ML estimates for real and hypothetical materials (not calculations):

| Formula | Symmetry | Theory | n |
|---|---|---|---|
| Ta2Mn12Ni3O20 | P3m1 | ML-HSE | 2.12 |
| AsSeS | P21 | ML-HSE | 2.50 |
| CoCr2O8Sr | No. 12 | ML-HSE | 1.95 |
| AgCaLaTe3 | No. 63 | ML-r²SCAN and r²SCAN+rVV10 | 2.88 |
| Ag7Ba7La7MgS14Te8 | No. 3 | ML-r²SCAN and r²SCAN+rVV10 | 2.61 |
| Cu2SnHgPbS5 | R-3 | ML-r²SCAN | 3.30 |
| O12Sc6W | No. 10 | ML-HSE | 2.10 |
| F6SZn | No. 148 | ML-HSE | 1.544 |
| AsGeLaO6 | No. 149 | ML-r²SCAN | 1.92 |
| CrF6Na3 | No. 193 | ML-HSE | 1.386 |
| Co8K5S10 | No. 1 | ML-HSE | 2.41 |
| C16H17NO5S | P-1 | ML-r²SCAN | 1.69 |